Surrogate-model predictions

ML-predicted r2SCAN+rVV10 run on rhombohedral LaSb5O12 (10-14)/rhombohedral InBO3 (10-14) finished: work of separation = 0.52 J m⁻²
ML-predicted r2SCAN+rVV10 run on cubic Pd (110)/hexagonal Hf3Al3C5 (0001) finished: work of separation = 4.57 J m⁻²
ML-predicted r2SCAN+rVV10 run on Pm-3m Sc3InN(100) on Pmmn CuTe(001) finished: work of separation = 1.64 J m⁻²
ML-predicted r2SCAN+rVV10 run on cubic LaBi (100)/TaN (11-20) [P-62m] finished: work of separation = 1.41 J m⁻²